Neural-network predictions for materials that may not exist (not calculations)

Q: What does ML-r²SCAN give for La2AgInS5 (Cmc2_1, orthorhombic) (temperature: 300 K)?
A: The lattice thermal conductivity without isotope scattering is 1.13 W/(m K).

Q: What does ML-r2SCAN+rVV10 give for HfSi (111) (FeB structure) with a Ca (111) overlayer (remark: this method failed a lab check)?
A: The work of separation (WoS) is 1.90 J/m2.

Q: What does ML-HSE give for CuTiF6 (-311) (P-1, triclinic) (from the bulk band edges)?
A: The ionisation energy is 9.94 eV.

Task: estimate the ML-r²SCAN result for amorphous Co54Fe19B16Zr11 (remark: a learned potential made the glass).
Answer: energy of formation from the elements -0.05 eV per atom

Task: estimate the ML-r2SCAN+rVV10 result for Au(001) on B-ended ScB2(0001) (aluminium diboride structure) (remark: this method failed a lab check).
Answer: work of separation (WoS) 3.06 J/m2

Task: estimate the ML-r²SCAN result for Y2Ir3Sn5 (Aea2, orthorhombic).
Answer: K0 121 GPa

Q: What does ML-r2SCAN, quasi-harmonic to first order give for Sb3YFe4 (P-31m, trigonal)?
A: The direction-averaged linear expansion coefficient αL(300 K) computed with the r2SCAN functional is 13.9 ×10⁻⁶ K⁻¹.

Task: estimate the ML-r²SCAN result for NbSn/a-HfO2 (remark: a learned potential made the glass; this method failed a lab check).
Answer: effective work function (EWF) 4.32 eV

Task: estimate the ML-r²SCAN result for the Fe–Mg antisite pair in MgFeVO4 (Imma, orthorhombic) (charge: 0).
Answer: formation energy of a pair of neighbouring anti-site defects 0.22 eV

Q: What does ML-r²SCAN give for GaBiTeO6 (110) (P4_2nm, tetragonal) (from the bulk band edges)?
A: The ionisation energy is 6.97 eV.

Task: estimate the ML-r2SCAN+rVV10 result for Au(111) on LiF(110) (rock salt structure) (remark: this method failed a lab check).
Answer: work of separation (WoS) 0.49 J/m2

Q: What does ML-r2SCAN with HSE06 band edges give for a K substitutional on Ba in Ba2Y2O5 (C2/m, monoclinic) (remark: further charges may be stable)?
A: The (+1/0) level relative to the valence band maximum is 0.56 eV.

Q: What does ML-r²SCAN give for an amorphous SiO2–HfO2 dielectric stack whose polonium oxide interlayer contains 10.9×10¹⁴ cations per square centimetre (remark: a learned potential made the glass; this method failed a lab check; the HfO2 is largely crystalline)?
A: The change in threshold voltage is -0.844 V.

Q: What does ML-r²SCAN give for Li2SrSnO4 (I-42m, tetragonal)?
A: The formation energy is -2.26 eV per atom.

Task: estimate the ML-r²SCAN result for Tc3Ru on amorphous Al2O3 (remark: a learned potential made the glass; this method failed a lab check).
Answer: effective work function (EWF) 4.26 eV

Q: What does ML-r²SCAN give for a SnP3/3C-SiC (110) stack?
A: The interface energy is 1.81 J/m2.